1. NbPt2 on c-BN(110): ML-r²SCAN with HSE06 band edges (remark: this method failed a lab check) electron barrier 3.14 eV
2. YCu$_2$–GaAs (100) interface: ML-r²SCAN with HSE06 band edges (remark: this method failed a lab check) electron barrier 0.29 eV
3. IrSn2 on GaSb(001): ML-r²SCAN with HSE06 band edges (remark: this method failed a lab check) electron barrier 0.41 eV
4. CoSi–CdSe (0001) interface: ML-r²SCAN with HSE06 band edges (remark: this method failed a lab check) electron barrier -0.15 eV
5. HfGa2 on Si(110), with segregated S: ML-r²SCAN with HSE06 band edges (remark: this method failed a lab check) electron barrier 0.30 eV
6. ReSi–4H-SiC (0001) interface: ML-r²SCAN with HSE06 band edges (remark: this method failed a lab check) electron barrier 1.31 eV
7. Mg$_2$Y–ZnO (10$\bar{1}$0) interface: ML-r²SCAN with HSE06 band edges (remark: this method failed a lab check) electron barrier -0.21 eV
8. TaS2 on GaP(110): ML-r²SCAN with HSE06 band edges (remark: this method failed a lab check) electron barrier 1.15 eV